Rough figures, taken from calculations and perturbed at random

Within approximate HSE06, mobile interstitial Ga in the +3 charge state in Hf0.5Zr0.5O2 in hafnia's polar orthorhombic form, with Hf and Zr in alternate (001) planes is found to have a migration enthalpy (along [1 0 0]) of 1.68 eV.